Estimates for ideal, clean interfaces

ML-predicted r2SCAN+rVV10 predicts that hexagonal Ti5Si3 (10-10)/cubic Ti3InN (111) has a work of separation of 3.7 J/m2. ML-predicted r2SCAN+rVV10 predicts that tetragonal Y2BiO2 (101)/orthorhombic Cu2GeTe3 (121) has a work of separation of 1.3 J/m2. ML-predicted r2SCAN+rVV10 predicts that rhombohedral B13C2 (0001)/rhombohedral ZnSnF6 (01-12) (remark: this method failed a lab check: work of separation) has a work of separation of 1.1 J/m2. ML-predicted r2SCAN+rVV10 gives orthorhombic NiSi (011)/cubic SrTl (100) a work of separation of 2.2 J/m2. ML-predicted r2SCAN+rVV10 predicts that tetragonal NbAs (101)/tetragonal Pr2O2Te (103) (remark: this method failed a lab check: work of separation) has a work of separation of 1.1 J/m2. ML-predicted r2SCAN+rVV10 gives cubic Nb (110)/trigonal Li2CeP2 (0001) (remark: this method failed a lab check: work of separation) a work of separation of 2 J/m2. ML-predicted r2SCAN+rVV10 gives Fm-3m PaAs(100) on P4/mmm TlAlF4(001) (remark: this method failed a lab check: work of separation) a work of separation of 0.3 J/m2. ML-predicted r2SCAN+rVV10 predicts that tetragonal Hf2Ge (211)/hexagonal ThNi2 (0001) has a work of separation of 4.3 J/m2. ML-predicted r2SCAN+rVV10 gives cubic CoGa (110)/cubic ZrRu (111) a work of separation of 3.9 J/m2. ML-predicted r2SCAN+rVV10 predicts that P21/m HfTe3(001) on P63/mcm Hf5Ge3(10-11) has a work of separation of 2 J/m2. ML-predicted r2SCAN+rVV10 predicts that tetragonal TiAl3 (001)/cubic ZrOS (100) (remark: this method failed a lab check: work of separation) has a work of separation of 2 J/m2. ML-predicted r2SCAN+rVV10 predicts that Cmcm ScSi(001) on I4/mmm NbPd3(001) has a work of separation of 3.3 J/m2. ML-predicted r2SCAN+rVV10 predicts that hexagonal Tm (10-11)/cubic FeCo (110) has a work of separation of 3.6 J/m2. ML-predicted r2SCAN+rVV10 predicts that P4/nmm ZrS(001) on P-4m2 AlInP2(001) [zincblende (100)] (remark: this method failed a lab check: work of separation) has a work of separation of 0.4 J/m2. ML-predicted r2SCAN+rVV10 predicts that Ni (111)/ZnO (11−20) (wurtzite structure) (remark: this method failed a lab check: a work of adhesion's change between two substrates) has a work of separation of 1.8 J/m2. ML-predicted r2SCAN+rVV10 gives C2/m TaSb2(10-1) on Fm-3m Cs2SnCl6(111) (remark: this method failed a lab check: work of separation) a work of separation of 0.2 J/m2.